# Predictions of a model fitted to DFT for real and hypothetical materials (not simulated directly)

Calculations on monolayer MoSSe (S side down) on a Ti2CCl2 electrode with ML-r²SCAN+rVV10 with HSE06 band edges (remark: this method failed a lab check) yield an n-type Schottky barrier of 0.4 eV.